Properties predicted by machine learning for possibly hypothetical materials (not calculations):

ML-DFT (r2SCAN) gives Ru2Sn (Pnma) a mean linear thermal expansion at 300 K of 9.2 ppm/K.
ML-r2SCAN, quasi-harmonic to first order predicts that KBe₃V₅O₁₆ (Imm2, #44) has a mean linear thermal expansion at 300 K by r2SCAN of 8.3 10⁻⁶/K.
ML-r2SCAN+rVV10, quasi-harmonic to first order gives C₃H₃CuN₂ (P2₁/c, #14) a mean linear thermal expansion at 300 K by r2SCAN of 18.8 10⁻⁶/K.
ML-r2SCAN+rVV10, quasi-harmonic to first order predicts that Y₅GeSe₄ (Immm, #71) has a mean linear thermal expansion at 300 K by r2SCAN of 11.3 10⁻⁶/K.
ML-DFT (r2SCAN) gives BaRh₂Ge₂ (I4/mmm, #139) a mean linear thermal expansion at 300 K of 11.3 ppm/K.
ML-r2SCAN, quasi-harmonic to first order predicts that Pt₂MnSi (Pm3̄m, #221) has a mean linear thermal expansion at 300 K by r2SCAN of 13.5 10⁻⁶/K.
ML-r2SCAN, quasi-harmonic to first order gives Th3Si4Ni8 (Pm) a mean linear thermal expansion at 300 K by r2SCAN of 10.7 10⁻⁶/K.
ML-r2SCAN, quasi-harmonic to first order gives MnFeSi₅ (Imma, #74) a mean linear thermal expansion at 300 K by r2SCAN of 7.7 10⁻⁶/K.